the hexagonal Ti3V2Mo3C8 (10-12) surface (P6_3/mmc, #194) was studied in ML-r2SCAN meta-GGA, where its surface energy per unit area equals 2.78 J m-2. a-S0.57Se0.43 was studied in ML-r²SCAN+rVV10 (remark: a learned potential made the glass), where its density equals 2.98 g/cm^3. Within ML-r2SCAN meta-GGA, the orthorhombic ordered BeSe0.25Te0.75 (110) surface (Pmn2_1, #31) is found to have an ionization potential of 5.69 eV. Within ML-r2SCAN meta-GGA, the trigonal SrSi8 (0001) surface (P-3m1, #164) is found to have a surface energy per unit area of 1.08 J m-2.